Estimates for ideal, clean interfaces

Calculations on P4/mmm TiAlN2(110) [rock salt (100)] on Fm-3m RbCl(100) with ML-r2SCAN+rVV10 (remark: this method failed a lab check: work of separation) yield an ideal work of separation (W_sep) of 0.4 J/m². With ML-r2SCAN+rVV10, we obtain for Mn₂Au(103) [I4/mmm]/Cu₁₅Si₄(110) [I4̄3d] an ideal work of separation (W_sep) of 2.7 J/m². With ML-r2SCAN+rVV10, we obtain for CdF₂(110) [Fm3̄m]/LiCoO₂(101̄4) [R3̄m] an ideal work of separation (W_sep) of 1.4 J/m². Calculations on Nb₅N₆(101̄0) [P6₃/mcm]/BiOF(001) [P4/nmm] with ML-r2SCAN+rVV10 (remark: this method failed a lab check: work of separation) yield an ideal work of separation (W_sep) of 1.6 J/m². Calculations on Mo₃B₂(100) [P4/mbm]/LiRhO₂(101̄4) [R3̄m] with ML-r2SCAN+rVV10 (remark: this method failed a lab check: work of separation) yield an ideal work of separation (W_sep) of 4 J/m². Calculations on PtTe(0001) [R3̄m]/TiRu(100) [Pm3̄m] with ML-r2SCAN+rVV10 yield an ideal work of separation (W_sep) of 2.4 J/m². Calculations on P4/mmm MnGa(001) on I4/mmm SnF4(001) with ML-r2SCAN+rVV10 (remark: this method failed a lab check: work of separation) yield an ideal work of separation (W_sep) of 1.4 J/m². With ML-r2SCAN+rVV10, we obtain for Au(100) [Fm3̄m]/AlNbO₄(110) [C2/m] (remark: this method failed a lab check: work of separation) an ideal work of separation (W_sep) of 0.7 J/m².